Learned estimates of DFT results (not calculations).

With ML-r²SCAN+rVV10 with HSE06 band edges, we obtain for the interface between Co (0001) and thortveitite-type Y2Si2O7 (110) an electron barrier of 2.48 eV.
With ML-DFT (r2SCAN), we obtain for ZnSiO3 (space group R-3) (remark: without LO-TO splitting) a top optical phonon of 796 cm-1.
Calculations on a (01-15) slab of intermetallic SrY2Ir9 (space group R-3m) with ML-DFT (r2SCAN) yield a work function of 3.93 eV.
With ML-r²SCAN+rVV10, we obtain for non-crystalline SiN0.149 (ρ = 2.591 g/cm³) (remark: a learned potential made the glass) a Young's modulus of 138 GPa.
With an ML model of a dielectric-dependent hybrid+SOC, we obtain for β-Al1.5In0.5O3/β-AlIn0.5Ga0.5O3 on β-Al0.75In0.5Ga0.75O3(010) (remark: this method failed a lab check) a hole barrier from the first layer into the second of -0.17 eV.
With ML-DFT-PBEsol, we obtain for zirconium molybdenum boride (Zr7MoB16) (space group P6/mmm) an estimated band gap of 0.00 eV.
Calculations on Mn2In4Ga2Sn3C12 (space group C2/m) with ML-DFT (r2SCAN) yield an energy of formation of 0.16 eV/atom.
Calculations on the Ir2P/Ga2AsP (001) contact with ML-r²SCAN with HSE06 band edges (remark: this method failed a lab check) yield an electron barrier of 1.03 eV.
Calculations on intermetallic PdCo2Ir (space group P4/mmm) with ML-DFT (r2SCAN) yield a plasma frequency of 5.99 eV.
With ML-r²SCAN+rVV10, we obtain for H14Ir2CNCl5 (space group Cc) an energy of formation of -0.45 eV/atom.
With ML-DFT (r2SCAN), we obtain for intermetallic Ca4Mg3Cu5Au (space group Cmcm) a plasma frequency of 4.04 eV.
Calculations on the GdB2/6H-SiC (000-1) contact with ML-r²SCAN with HSE06 band edges (remark: this method failed a lab check; 4f levels left out) yield an electron barrier of 2.11 eV.
With ML-r²SCAN+rVV10, we obtain for a (0 1 0) slab of Be2SeS (space group Pmn21) an ionization energy of 6.40 eV.
Calculations on Sc21Ni2BPd10Au14 (space group P1) with ML-DFT (r2SCAN) yield a phonon-limited resistivity at 300 K of 51 μΩ cm.
With ML-r²SCAN+rVV10 with HSE06 band edges, we obtain for CdCl2 (0001) contacted by Pd13Te3 (110) (remark: this method failed a lab check) an electron barrier of 0.50 eV.
Calculations on a F vacancy defect (v_F) in Sr(OH)F (space group Pnma) with ML-hybrid DFT (HSE06) (remark: further charges may be stable) yield a transition level above valence band (+1/0) of 5.22 eV.